Estimates for ideal, clean interfaces

Crystal; Functional; Remark; Work of interfacial separation [J m⁻²]
scheelite-type CaWO4(001) with a hexagonal YSi2(10-11) overlayer; surrogate r2SCAN+rVV10; this method failed a lab check: work of separation; 0.5